Surrogate-model predictions

* Pm-3m YPd3(100) on I4/mmm K2MgH4(001): ML-r2SCAN+rVV10 (remark: this method failed a lab check: work of separation) work of separation W$_{sep}$ 0.93 J/m²
* C2/m CoGe(100) on P3221 SiO2(10-10): ML-r2SCAN+rVV10 (remark: this method failed a lab check: work of separation) work of separation W$_{sep}$ 1.66 J/m²
* Na(110)–BiOCl(001) (matlockite type) interface: ML-r2SCAN+rVV10 (remark: this method failed a lab check: a work of adhesion's change between two substrates) work of separation W$_{sep}$ 0.64 J/m²
* P4$_{2}$/mnm MoO$_{2}$(100)/R$\bar{3}$c GaF$_{3}$(0001) interface: ML-r2SCAN+rVV10 (remark: this method failed a lab check: work of separation) work of separation W$_{sep}$ 1.37 J/m²
* I4/mmm WSi2(001) on P-4m2 InGaSb2(100) [zincblende (110)]: ML-r2SCAN+rVV10 (remark: this method failed a lab check: work of separation) work of separation W$_{sep}$ 1.36 J/m²
* film of LiCoO2(10-14) on ZnTe(100): ML-r2SCAN+rVV10 work of separation W$_{sep}$ 0.54 J/m²
* Pm$\bar{3}$m LiTl(111)/P6$_{3}$/mmc Zr(0001) interface: ML-r2SCAN+rVV10 work of separation W$_{sep}$ 2.1 J/m²
* Pnma TiSi(110) on I4/mmm Gd2BiO2(101): ML-r2SCAN+rVV10 work of separation W$_{sep}$ 1.57 J/m²
* P63/mcm Hf5Si3(10-11) on I41/amd TbVO4(100): ML-r2SCAN+rVV10 (remark: this method failed a lab check: work of separation) work of separation W$_{sep}$ 2.08 J/m²
* Im$\bar{3}$m Mo(110)/R$\bar{3}$c Zr$_{3}$O(0001) interface: ML-r2SCAN+rVV10 work of separation W$_{sep}$ 4.64 J/m²
* Fm$\bar{3}$m Co$_{2}$MnGa(100)/Pm$\bar{3}$m YB$_{6}$(110) interface: ML-r2SCAN+rVV10 work of separation W$_{sep}$ 4.15 J/m²
* P4/mmm PdHg(110) on I4/mcm Zr2Ni(211): ML-r2SCAN+rVV10 work of separation W$_{sep}$ 3.01 J/m²
* P42/mnm IrO2(110) on I4/mmm ZrAl3(001): ML-r2SCAN+rVV10 work of separation W$_{sep}$ 4.18 J/m²
* Pm-3m PrHg(110) on P63mc MoN(10-10): ML-r2SCAN+rVV10 work of separation W$_{sep}$ 2.85 J/m²
* Cmc2$_{1}$ MoP$_{2}$(010)/C2/m TaSb$_{2}$(001) interface: ML-r2SCAN+rVV10 work of separation W$_{sep}$ 2.29 J/m²
* P6$_{3}$/mmc VP(10$\bar{1}$0)/I$\bar{4}$2d AgGaTe$_{2}$(103) interface: ML-r2SCAN+rVV10 (remark: this method failed a lab check: work of separation) work of separation W$_{sep}$ 0.91 J/m²
* Fddd TiSi$_{2}$(111)/Pnnm CaCl$_{2}$(100) interface: ML-r2SCAN+rVV10 (remark: this method failed a lab check: work of separation) work of separation W$_{sep}$ 0.21 J/m²
* Cmcm TiSi$_{2}$(010)/Fm$\bar{3}$m Cu(111) interface: ML-r2SCAN+rVV10 work of separation W$_{sep}$ 3.19 J/m²
* P6$_{3}$/mmc InGaO$_{3}$(0001)/I4$_{1}$/amd YPO$_{4}$(110) interface: ML-r2SCAN+rVV10 work of separation W$_{sep}$ 0.99 J/m²
* P4/nmm LaOF(001)/I$\bar{4}$ ZnAl$_{2}$Te$_{4}$(100) interface: ML-r2SCAN+rVV10 work of separation W$_{sep}$ 0.66 J/m²
* Li(110) on PbO(001) (litharge structure): ML-r2SCAN+rVV10 (remark: this method failed a lab check: a work of adhesion's change between two substrates) work of separation W$_{sep}$ 0.47 J/m²
* Fm$\bar{3}$m Pd(100)/P2$_{1}$/m HfSe$_{3}$(101) interface: ML-r2SCAN+rVV10 (remark: this method failed a lab check: work of separation) work of separation W$_{sep}$ 2.04 J/m²
* Fm$\bar{3}$m Rh(100)/P2$_{1}$/c LaTaO$_{4}$(100) interface: ML-r2SCAN+rVV10 (remark: this method failed a lab check: work of separation) work of separation W$_{sep}$ 1.39 J/m²
* Pa-3 CuS2(100) on Fd-3m LaPt2(110): ML-r2SCAN+rVV10 work of separation W$_{sep}$ 2.15 J/m²